Approximate values: calculated results with some random noise added.

As for the boron dopant replacing germanium at site 6 of plane 1, next to 1 Ti, 1 Ge and 2 Si atoms, in an amorphous Ti0.50(Si,Ge)0.50 contact to Si0.5Ge0.5 (wide sample 6), the shift of the electron barrier with approximate HSE06 with spin–orbit coupling comes out at 0.10 eV.
If you need the shift of the electron barrier for Al_Ge at the a-Ti0.50(Si,Ge)0.50/Si0.5Ge0.5 interface (layer 1, site 2, neighbors: 3 Ti + 2 Ge + 1 Si, sample 10), approximate r2SCAN (VASP, relaxed, k points: 4) gives about 0.2 eV.
Approximate r2SCAN (Ansatz, unrelaxed, k points: 2) puts the shift of the electron barrier for Ga substituting for Ge in the amorphous layer at the Ti0.33(Si,Ge)0.67/Si0.5Ge0.5 interface (site 6, coordinated by 3 Ti, 1 Ge and 2 Si, sample 3) at -0.04 eV.
If you need the shift of the electron barrier for a substitutional antimony impurity at the amorphous-Co0.50Si0.50-on-Si contact (sample 2, atomic plane 2, Si site 4, first shell of 1 Co and 4 Si), approximate HSE06 (VASP, unrelaxed, spin: True, spin orbit: False) gives about -0.29 eV.
Evaluating the shift of the electron barrier for the tin dopant replacing silicon at site 1 of atomic plane 3 (coordinated by 4 Si) at the interface between silicon and amorphous Ti0.50Si0.50, wide sample 7 with approximate HSE06 with spin–orbit coupling gives -0.25 eV.
For Ga for Ge in the film (site 24, with 7 Ti as neighbours) at a contact of amorphous Ti0.50(Si,Ge)0.50 on Si0.5Ge0.5, wide sample 6, the shift of the electron barrier expected from approximate r2SCAN (VASP, relaxed) is 0.13 eV.
At the approximate r2SCAN (VASP, relaxed) level, the shift of the electron barrier for sample 4 of the a-Ti0.33(Si,Ge)0.67/Si0.5Ge0.5 contact stack with Ga in place of Si in the amorphous layer (site 7, coordination shell of 4 Ti, 2 Ge and 2 Si) is 0.09 eV.
Within the approximate r2SCAN (VASP, unrelaxed, k points: 4) approximation, the shift of the electron barrier for a substitutional sulfur impurity at the amorphous-Ti0.50Si0.50-on-Si contact (sample 11, atomic plane 1, Si site 3, first shell of 6 Ti and 2 Si) takes the value about 0.0 eV.
In this work, the shift of the electron barrier for the Ga-doped a-Ti0.50Si0.50/Si contact (sample 14, dopant on Si site 1 in plane 3, with 4 Si neighbors) at the approximate r2SCAN (VASP, relaxed) level is 0.27 eV.
Within approximate HSE06 with spin–orbit coupling, the shift of the electron barrier for Sn substituting for Si in atomic plane 4 of the interface between amorphous Ti0.33(Si,Ge)0.67 and Si0.5Ge0.5 (site 2, 4 Si nearest neighbours, sample 3) comes to about 0.10 eV.
The shift of the electron barrier for Ga for Ge in the film (site 24, with 7 Ti as neighbours) at a contact of amorphous Ti0.50(Si,Ge)0.50 on Si0.5Ge0.5, wide sample 6, according to approximate r2SCAN (VASP, relaxed), is -0.02 eV.
For the shift of the electron barrier of the arsenic dopant replacing silicon at site 6 of atomic plane 4 (coordinated by 4 Si) at the interface between silicon and amorphous Ti0.50Si0.50, wide sample 6, approximate HSE06 with spin–orbit coupling yields -0.4 eV.
As for the S_Si defect with 1 Ge and 3 Si in its coordination shell at site 1 in plane 1 of the Si0.5Ge0.5/a-Ti0.50(Si,Ge)0.50 junction (wide sample 6), the shift of the electron barrier with approximate HSE06 with spin–orbit coupling comes out at -0.3 eV.
